{"formula": "tetragonal Tl2HgSnSe4", "sg": "I-42m, #121", "case": "temperature: 300 K", "xc": "ML-r2SCAN+rVV10", "lattice thermal diffusivity [mm²/s]": 0.293}
{"formula": "cubic GaGe2SbTe6", "sg": "P2_13, #198", "case": "temperature: 300 K", "xc": "ML-r2SCAN+rVV10", "lattice thermal diffusivity [mm²/s]": 0.52}
{"formula": "SrHfTeO6", "sg": "P312", "case": "at 300 K", "xc": "ML-r2SCAN", "lattice thermal diffusivity [mm²/s]": 2.67}
{"formula": "cubic RuAsTe", "sg": "Fm-3m, #225", "case": "temperature: 300 K", "xc": "ML-r2SCAN", "lattice thermal diffusivity [mm²/s]": 9.4}
{"formula": "tetragonal Ag5Co2S4Cl", "sg": "I4mm, #107", "case": "temperature: 300 K", "xc": "ML-r2SCAN", "lattice thermal diffusivity [mm²/s]": 0.303}
{"formula": "monoclinic Sr2Ge3As4O19", "sg": "C2/c, #15", "case": "temperature: 300 K", "xc": "ML-r2SCAN", "lattice thermal diffusivity [mm²/s]": 0.77}
{"formula": "triclinic NaZnH3C2N5O6", "sg": "P1, #1", "case": "temperature: 300 K", "xc": "ML-r2SCAN+U", "lattice thermal diffusivity [mm²/s]": 0.60}
{"formula": "rhombohedral Mg2CoSc3S8", "sg": "R-3m, #166", "case": "temperature: 300 K", "xc": "ML-r2SCAN", "lattice thermal diffusivity [mm²/s]": 5.4}
{"formula": "monoclinic Ca2ZnH6", "sg": "C2, #5", "case": "temperature: 300 K", "xc": "ML-r2SCAN", "lattice thermal diffusivity [mm²/s]": 1.87}
{"formula": "orthorhombic Ba3BeGeN4", "sg": "Pnna, #52", "case": "temperature: 300 K", "xc": "ML-r2SCAN", "lattice thermal diffusivity [mm²/s]": 1.23}
{"formula": "orthorhombic KP4N7", "sg": "Pnma, #62", "case": "temperature: 300 K", "xc": "ML-r2SCAN", "lattice thermal diffusivity [mm²/s]": 5.0}
{"formula": "orthorhombic Cd(NH2)Cl", "sg": "Pmma, #51", "case": "temperature: 300 K", "xc": "ML-r2SCAN+rVV10", "lattice thermal diffusivity [mm²/s]": 1.10}
{"formula": "Ni2ScTaO6", "sg": "P21/m", "case": "at 300 K", "xc": "ML-r2SCAN", "lattice thermal diffusivity [mm²/s]": 2.35}
{"formula": "TlU3O9", "sg": "R3", "case": "at 300 K", "xc": "ML-r2SCAN", "lattice thermal diffusivity [mm²/s]": 0.87}
{"formula": "Pd3As2S8", "sg": "P-3m1", "case": "at 300 K", "xc": "ML-r2SCAN+rVV10", "lattice thermal diffusivity [mm²/s]": 1.51}
{"formula": "cubic CoAlO3", "sg": "I-43m, #217", "case": "temperature: 300 K", "xc": "ML-r2SCAN", "lattice thermal diffusivity [mm²/s]": 16.4}
{"formula": "monoclinic Sr2CdO2Br2", "sg": "C2/m, #12", "case": "temperature: 300 K", "xc": "ML-r2SCAN+rVV10", "lattice thermal diffusivity [mm²/s]": 1.39}
{"formula": "tetragonal ordered NaIn0.5Ga0.5Te2", "sg": "I-4, #82", "case": "temperature: 300 K", "xc": "ML-r2SCAN+rVV10", "lattice thermal diffusivity [mm²/s]": 0.58}
{"formula": "monoclinic MgV2O7", "sg": "P2_1, #4", "case": "temperature: 300 K", "xc": "ML-r2SCAN+U", "lattice thermal diffusivity [mm²/s]": 0.78}
{"formula": "monoclinic La2O2(SO4)", "sg": "C2/c, #15", "case": "temperature: 300 K", "xc": "ML-r2SCAN", "lattice thermal diffusivity [mm²/s]": 1.55}
{"formula": "triclinic Ca4GeN4", "sg": "P-1, #2", "case": "temperature: 300 K", "xc": "ML-r2SCAN", "lattice thermal diffusivity [mm²/s]": 2.08}
{"formula": "tetragonal La4Cu2SbP3F4", "sg": "I4/mmm, #139", "case": "temperature: 300 K", "xc": "ML-r2SCAN", "lattice thermal diffusivity [mm²/s]": 1.71}
{"formula": "VAl2O4", "sg": "C2/c", "case": "at 300 K", "xc": "ML-r2SCAN+U", "lattice thermal diffusivity [mm²/s]": 11.9}
{"formula": "monoclinic Ba3CuPtO6", "sg": "C2/c, #15", "case": "temperature: 300 K", "xc": "ML-r2SCAN", "lattice thermal diffusivity [mm²/s]": 2.03}